Estimates, from a fitted model

# ML-estimated static dielectric constant; ML-estimated volume per atom [Å³]; ML-estimated Debye temperature [kelvins]
Cl15Na6Ni3Sc = 6.4 22.5 255
Sn0.997S0.03Se0.97 = 34.5 26.6 189
GeNaNdO10Tl4 = 18.1 14.04 291
Hf0.2O3SrTi0.8 = 205 12.21 497
Ca0.45Cu2.55NO0.396 = 14.7 12.56 310
Mn3O12Si3Y2 (Ia-3d) = 11.5 11.48 580
FeCuCI3.68P0.32O = 7.0 30.0 133
KMgVO4 (potassium magnesium vanadate) = 7.2 15.10 410
Mg2O7Si2Zn = 7.3 11.45 596
As2Cu3O18Ta4 = 16.2 12.57 390
O4RuZr = 22.9 10.96 538
PO2F (Pm-3m) = 5.1 13.85 311
LaHSO5 = 9.6 12.01 398
Sr5Ta2Sb0.2Nb1.8O15 (P-3m1) = 34.5 13.40 399
Eu2O2(CN2) = 12.0 14.29 312
O6Sc2W = 29.5 11.54 559